Task: estimate the ML-r2SCAN result for Ca6Mg2Sc5Ti3Co6 (No. 71).
Answer: elastic modulus (E) 56 GPa

Q: What does ML-r2SCAN+rVV10 give for Na2LuScO4 (No. 92)?
A: The elastic modulus (E) is 173 GPa.

Task: estimate the ML-PBEsol result for Zr5AlPd3 (No. 193).
Answer: elastic modulus (E) 95 GPa

Task: estimate the ML-r2SCAN+rVV10 result for SrAl2O2Se2 (No. 66).
Answer: elastic modulus (E) 80 GPa

Q: What does ML-r2SCAN give for ScAlRh4Ga2 (P4/mmm)?
A: The elastic modulus (E) is 239 GPa.

Task: estimate the ML-r2SCAN result for In4WO5 (C2/m).
Answer: elastic modulus (E) 44.2 GPa

Q: What does ML-r2SCAN give for RaSr6Te8H6Pt3 (No. 166)?
A: The elastic modulus (E) is 51 GPa.

Q: What does ML-r2SCAN give for GaSi2As (No. 31)?
A: The elastic modulus (E) is 141 GPa.

Task: estimate the ML-r2SCAN+rVV10 result for Li4CdAs2 (Cc).
Answer: elastic modulus (E) 75 GPa

Q: What does ML-r2SCAN give for ZnPtAl (No. 198)?
A: The elastic modulus (E) is 103 GPa.

Q: What does ML-r2SCAN give for Ba2MgRu (No. 123)?
A: The elastic modulus (E) is 27.6 GPa.

Task: estimate the ML-r2SCAN+rVV10 result for Cu2TiCdBr6 (No. 5).
Answer: elastic modulus (E) 24.7 GPa